Estimated by a model fitted to DFT

Q: What does surrogate HSE06 give for Zn at a site normally held by Si directly beside the Na_i defect in HfSiO4 (I41/amd)?
A: The equilibrium binding energy at the valence band's top is 0 eV.

Task: estimate the surrogate HSE06 result for a complex of substitutional Ge on the Ti sublattice and a Zr_Ti substitution in anatase TiO2 (I41/amd).
Answer: E_B (neutral) -0.01 eV

Task: estimate the ML-estimated HSE06 result for Nb occupying one Zn site paired with one In atom in place of a host Zn atom at nearest-neighbour distance in wurtzite ZnO (remark: shallow levels aren't counted).
Answer: (+4/+3) level measured from the valence band maximum 1.1 eV

Task: estimate the ML-predicted HSE06 result for a complex of one Sn atom in place of a host Al atom and a single Mg atom replacing La at nearest-neighbour separation in rhombohedral LaAlO3 (remark: shallow levels aren't counted).
Answer: depth of the +1/0 level below the CBM 5.06 eV

Task: estimate the ML-estimated HSE06 result for an indium atom occupying a gallium site next to a Cl_i interstitial in wurtzite GaN.
Answer: energy lowering upon pairing, In_Ga(0) + Cl_i(-1) → In_Ga–Cl_i(-1) 0.23 eV

Q: What does ML-r2SCAN give for C_O–V_O pair in the +2 charge state in rock-salt MgO?
A: The hopping barrier for long-range diffusion is 2.91 eV.

Task: estimate the ML-HSE06 result for the nearest-neighbour pair of N at an interstitial site and the Al monovacancy in wurtzite AlN.
Answer: pair binding energy at total charge +3 3.5 eV

Task: estimate the ML-HSE06 result for the N interstitial immediately neighbouring the Mg-on-Si substitution in α-quartz SiO2.
Answer: binding energy for all-neutral constituents 3.91 eV